These calculated values have been blurred a little, so none is exact.

If you need the pairing energy for (C(O)-F(i))^{•} formed from C(O)^{••} + F(i)′ (positive means attraction) for C on O's site next to interstitial F in monoclinic HfO2 (P21/c) (remark: C_O–F_i(+1) can rearrange into a lower defect; C_O–F_i can rearrange into a lower defect; F_i can rearrange into a lower defect), approximate PBE0 gives 2.0 eV.
Applied to bismuth occupying Ge or Si lattice sites at the interface of Si0.5Ge0.5 on (111)-oriented silicon (1.95×10¹⁴ per cm²) (remark: the alloy is an ordered stand-in), approximate DFT (r2SCAN) gives the segregation energy from bulk Si0.5Ge0.5 as 0.0 eV.
Checked the approximate DFT (r2SCAN) solute partitioning energy from silicon into Si0.75Ge0.25 for arsenic occupying Ge or Si lattice sites at the interface of Si0.75Ge0.25 on (110)-oriented silicon (1.19×10¹⁴ per cm²) (remark: the alloy is an ordered stand-in) and got -0.12 eV.
The approximate r2SCAN+rVV10 with HSE06 band edges result for the electron barrier from PtSe2 into GeSe of a GeSe/PtSe2 van der Waals heterostructure is about 0.75 eV.
In the case of Hf on In's site next to Mg on Zn's site in InGaZnO4 (P2/m, an ordered alloy), the pairing energy for neutral pair from neutral constituents (positive means attraction) from approximate hybrid DFT (HSE06) is about -0.20 eV.
